Machine-learning estimates for materials that may not exist (not first-principles results).

Compound; Symmetry; Case; Theory; Migration barrier [eV]
La7InAl7AsO24; P1; Al migration by the interstitial mechanism, charge: -1, path: the easiest; ML-r2SCAN on a learned potential's paths; 1.1
hexagonal SnPd6S2; P-6; Sn interstitial migration, ion charge: 2, path: the easiest; ML-HSE06 on a learned potential's paths; 0.7
Ni5B3; R-3m; B migration by the interstitial mechanism, path: the easiest; ML-r2SCAN on a learned potential's paths; 1.1
hexagonal ZnPu5; P6322; Pu vacancy (V_Pu) diffusion, path: the easiest; ML-r2SCAN on a learned potential's paths; 0.7
triclinic HfMg3RuSeO6; P-1; O vacancy (V_O) diffusion, ion charge: -2, path: the easiest; ML-r2SCAN on a learned potential's paths; 1.4
K2SrPaSe4; P2/m; Se migration by the interstitial mechanism, path: the easiest; ML-r2SCAN+rVV10 on a learned potential's paths; 0.4
GaInP2; P-4m2; In migration by the interstitial mechanism, charge: 3, path: the easiest; ML-r2SCAN on a learned potential's paths; 0.8
cubic Sr2HfTiO6; Fm-3m; O vacancy (V_O) diffusion, ion charge: -2, path: the easiest; ML-HSE06 on a learned potential's paths; 0.5